Rough figures, taken from calculations and perturbed at random

According to approximate DFT-HSE06, F on O's site next to O on N's site in Si2N2O (Cmc21) has a binding energy (isolated defects minus complex) for (F_{O}–O_{N})[+2] formed from F_{O}[+1] + O_{N}[+1] of -0.51 eV.
According to approximate DFT-HSE06, the F-Sr pair (F_{O}–Sr_{Hf}) in ferroelectric orthorhombic HfO2 has a binding energy (isolated defects minus complex) for (F_{O}–Sr_{Hf})[-3] formed from F_{O}[-1] + Sr_{Hf}[-2] of 0.39 eV.
At the approximate DFT-HSE06 level, the Au-Sn pair (Au_{Si}–Sn_{Si}) in diamond cubic Si shows a binding energy (isolated defects minus complex) for (Au_{Si}–Sn_{Si})[-1] formed from Au_{Si}[-1] + Sn_{Si}[0] of 0.11 eV.
At the approximate DFT-HSE06 level, the In-O pair (In_{Ga}–O_{i}) in β-Ga2O3 (C2/m) shows a binding energy (isolated defects minus complex) for neutral pair from neutral constituents of -0.78 eV.
At the approximate DFT-HSE06 level, the C-H pair (C_{O}–H_{i}) in corundum (Al2O3) (remark: C_O–H_i(+7) may not be converged; C_O(+6) may not be converged) shows a binding energy (isolated defects minus complex) for Fermi level at the valence band maximum of -1.91 eV.
According to approximate DFT-HSE06, the Mg-Sc pair (Mg_{Al}–Sc_{Al}) in wurtzite AlN (P6_3mc) has a binding energy (isolated defects minus complex) for (Mg_{Al}–Sc_{Al})[0] formed from Mg_{Al}[0] + Sc_{Al}[0] of 0.42 eV.
At the approximate DFT-HSE06 level, the Al-Ge pair (Al_{Zr}–Ge_{Zr}) in monoclinic ZrO2 (P2_1/c) shows a binding energy (isolated defects minus complex) for (Al_{Zr}–Ge_{Zr})[0] formed from Al_{Zr}[0] + Ge_{Zr}[0] of 0.04 eV.
According to approximate DFT-HSE06, the B-H pair (B_{Si}–H_{i}) in zinc-blende SiGe (F-43m) (ordered mixed crystal) (remark: B_Si–H_i(0) can rearrange into a lower defect; B_Si(-1) can rearrange into a lower defect) has a binding energy (isolated defects minus complex) for Fermi level at the conduction band minimum of -0.17 eV.
According to approximate DFT-HSE06, the Al-H pair (Al_{C}–H_{i}) in cubic diamond (C) has a binding energy (isolated defects minus complex) for (Al_{C}–H_{i})[-2] formed from Al_{C}[-1] + H_{i}[-1] of -1.5 eV.
According to approximate DFT-HSE06, the Cl-N pair (Cl_{O}–N_{O}) in wurtzite ZnO (P6_3mc) has a binding energy (isolated defects minus complex) for (Cl_{O}–N_{O})[0] formed from Cl_{O}[+1] + N_{O}[-1] of 0.69 eV.
According to approximate DFT-HSE06, the Cd-Cd pair (Cd_{Ga}–Cd_{Ga}) in zinc-blende GaP (F-43m) has a binding energy (isolated defects minus complex) for neutral pair from neutral constituents of 0.25 eV.
At the approximate DFT-HSE06 level, the C-H pair (C_{P}–H_{i}) in cubic InP (F-43m) shows a binding energy (isolated defects minus complex) for Fermi level in the middle of the gap of 1.91 eV.
According to approximate DFT-HSE06, the P-S pair (P_{C}–S_{C}) in 4H-SiC has a binding energy (isolated defects minus complex) for (P_{C}–S_{C})[0] formed from P_{C}[+1] + S_{C}[0] + e⁻ of -0.14 eV.
According to approximate DFT-HSE06, the C-N pair (C_{Ga}–N_{i}) in alpha-GaN has a binding energy (isolated defects minus complex) for (C_{Ga}–N_{i})[+2] formed from C_{Ga}[+1] + N_{i}[+1] of 1.08 eV.
At the approximate DFT-HSE06 level, Cl on S's site next to Re on Mo's site in 2H-MoS2 (P63/mmc) (remark: the donor level of Re_Mo is probably too deep) shows a binding energy (isolated defects minus complex) for (Cl_{S}–Re_{Mo})[0] formed from Cl_{S}[0] + Re_{Mo}[0] of 0.69 eV.